A fitted model's guesses (not simulated directly):

formula  method  remark  dielectric constant κ (static)
Sn–Zn–Ga–O glass (21.3 at.% Sn, 8.6 at.% Zn, 7.5 at.% Ga and 62.5 at.% O)  ML-r²SCAN  a learned potential made the glass  14.1
amorphous B51In27Mo22 oxide  ML-r²SCAN  a learned potential made the glass  8.9
Al–Si–Hf–O–N glass (25.5 at.% Al, 10.3 at.% Si, 4 at.% Hf, 47 at.% O and 13.2 at.% N)  ML-r²SCAN  a learned potential made the glass  9.2
amorphous Al60Ta22Si18 oxide  ML-r²SCAN  a learned potential made the glass  9.0
amorphous As11Ge6Se83  ML-r²SCAN  a learned potential made the glass  8.8
amorphous Hf52Ti28Si20 oxide  ML-r²SCAN  a learned potential made the glass  16.4
Si–La–B–O–N glass (28.4 at.% Si, 6.2 at.% La, 1.8 at.% B, 53.5 at.% O and 10.2 at.% N)  ML-r²SCAN  a learned potential made the glass  7.7
Hf–Al–O–N glass (22.4 at.% Hf, 17.6 at.% Al, 37.2 at.% O and 22.8 at.% N)  ML-r²SCAN  a learned potential made the glass  17.3